Estimated by a model fitted to DFT

| compound | functional | remark | W$_{sep}$ [J/m²] |
|---|---|---|---|
| Ru (0001)/RbN$_{3}$ (100) stack | ML-predicted r²SCAN+rVV10 | this method failed a lab check: work of separation | 0.82 |